Values estimated by a neural network for materials that may not exist (not calculations):

Compound; Method; Remark; Φ_Bn [eV]
ScNiGa2 on Si(110); ML-r2SCAN with HSE06 band edges; this method failed a lab check; 0.34